Surrogate-model predictions for possibly hypothetical materials (not calculations):

Task: estimate the ML-r2SCAN result for the Al/O-terminated diamond(110) interface.
Answer: interfacial energy -4.68 J/m²

Q: What does ML-r2SCAN give for the Zr2Pd/InP(110) interface?
A: The interfacial energy is -0.89 J/m².

Task: estimate the ML-r2SCAN result for TaRh3 on AlN(10-10).
Answer: interfacial energy 2.56 J/m²

Q: What does ML-r2SCAN give for the Ni/SiGe(110) interface?
A: The interfacial energy is -0.75 J/m².

Q: What does ML-r2SCAN give for the MoIr/GaP(001) interface?
A: The interfacial energy is 1.09 J/m².

Task: estimate the ML-r2SCAN result for the MgRh/InAlAs2(110) interface.
Answer: interfacial energy 0.11 J/m²

Task: estimate the ML-r2SCAN result for the Ba/GaSb(110) interface.
Answer: interfacial energy -2.39 J/m²

Task: estimate the ML-r2SCAN result for Pt2Si on 6H-SiC(0001).
Answer: interfacial energy 1.35 J/m²